Estimated by a model fitted to DFT

crystal  symmetry  case  theory  result
HfZrO4  Pc  defect pair of Sr substituting for Hf and P substituting for Zr, an ordered alloy  surrogate HSE06  E_bind (P_Zr^{•} + Sr_Hf′′ -> (P_Zr-Sr_Hf)′, > 0 is attractive) 1.08 eV
monoclinic ZrO2  P21/c  defect pair of Mg substituting for Zr and As substituting for Zr  ML-predicted HSE06  E_bind (As_Zr′′′ + Mg_Zr′′ -> (As_Zr-Mg_Zr)′′′′′, > 0 is attractive) -0.7 eV
hexagonal BN  -  defect pair of Li at an interstitial site and Li at an interstitial site  estimated HSE06  E_bind (Li_i′ + Li_i^{•} -> (Li_i-Li_i)^{×}, > 0 is attractive) 2.61 eV
wurtzite AlN  P63mc  Ba on Al's site next to Li on Al's site  ML-predicted HSE06  E_bind (Ba_Al^{×} + Li_Al′ -> (Ba_Al-Li_Al)′, > 0 is attractive) 1.24 eV
bixbyite In2O3  -  defect pair of Sn substituting for In and Ag substituting for In  estimated HSE06  E_bind (neutral defects, > 0 is attractive) 1.94 eV
sapphire (Al2O3)  -  defect pair of Zr substituting for Al and Li substituting for Al  estimated HSE06  E_bind (Li_Al′′ + Zr_Al^{•} -> (Li_Al-Zr_Al)′, > 0 is attractive) 1.32 eV
A-type La2O3  -  defect pair of a La antisite on the O site and In substituting for La  estimated HSE06  E_bind (In_La′′ + La_O′ -> (In_La-La_O)′′′, > 0 is attractive) 1.27 eV
rock-salt MgO  -  defect pair of Ti substituting for Mg and Ni substituting for Mg  estimated HSE06  E_bind (neutral defects, > 0 is attractive) 0.39 eV
rutile SnO2  -  defect pair of Be at an interstitial site and As substituting for O  ML-estimated HSE06  E_bind (As_O′ + Be_i^{••} -> (As_O-Be_i)^{•}, > 0 is attractive) 1.43 eV
diamond cubic Si  Fd-3m  Sb on Si's site next to interstitial Mn  estimated HSE06  E_bind (Sb_Si^{•} + Mn_i^{×} -> (Sb_Si-Mn_i)^{•}, > 0 is attractive) 0.07 eV
zinc-blende GaAs  F-43m  Ag on Ga's site next to S on As's site  ML-predicted HSE06  E_bind (Ag_Ga′ + S_As^{•} -> (Ag_Ga-S_As)^{×}, > 0 is attractive) 0.78 eV
monoclinic HfO2  -  defect pair of F at an interstitial site and Fe substituting for Hf  surrogate HSE06  E_bind (Fe_Hf^{×} + F_i^{×} -> (Fe_Hf-F_i)^{×}, > 0 is attractive) 0.64 eV
zinc-blende GaP  -  defect pair of Si substituting for Ga and C substituting for Ga  ML-estimated HSE06  E_bind (neutral defects, > 0 is attractive) 1.17 eV
β-Si3N4  P63/m  defect pair of Zr substituting for Si and Ga substituting for Si  estimated HSE06  E_bind (Fermi level at the valence band maximum, > 0 is attractive) 0.08 eV
ZB InP  -  defect pair of Mn at an interstitial site and Sc substituting for In  ML-HSE06  E_bind (neutral defects, > 0 is attractive) 0.17 eV
alpha-quartz SiO2  P3221  defect pair of Be at an interstitial site and P substituting for O  estimated HSE06  E_bind (P_O′ + Be_i^{••} -> (P_O-Be_i)^{•}, > 0 is attractive) 3.77 eV
wurtzite GaN  P63mc  As on N's site next to Hf on Ga's site  ML-estimated HSE06  E_bind (Fermi level at the valence band maximum, > 0 is attractive) -0.53 eV
zircon-type ZrSiO4  -  defect pair of an O vacancy defect and As substituting for Si  ML-HSE06  E_bind (As_Si^{•} + Vac_O^{••} -> (As_Si-Vac_O)^{•••}, > 0 is attractive) -0.62 eV
4H-SiC  -  defect pair of Bi substituting for Si and B substituting for Si  ML-HSE06  E_bind (B_Si′ + Bi_Si^{•} -> (B_Si-Bi_Si)^{×}, > 0 is attractive) 0.75 eV
CuAu-I ordered InGaAs2  P-4m2  Te on As's site next to Y on Ga's site, an ordered alloy  ML-estimated HSE06  E_bind (Fermi level in the middle of the gap, > 0 is attractive) 0.03 eV
molybdenite (MoS2)  P63/mmc  defect pair of H at an interstitial site and Be substituting for Mo  ML-HSE06  E_bind (Fermi level in the middle of the gap, > 0 is attractive) 1.75 eV